Estimates, from a fitted model

Table. ML-estimated band gap [electronvolts].
Si0.9Ge0.1O2 | 7.7
RbDy(MoO₃)₂ (Pnma) | 0.9
MgFeMo3O8 | 1.1
arsenic trihydride | 5.3
Cr₃.₆Ag₅Ir₂.₄S₆ | 0.71
Li₀.₈₅Ag₀.₁₅AlSe₂ (Pna2₁) | 3.5
SrKP | 1.3
Ge₀.₆₉TePb₀.₃₁ | 0.51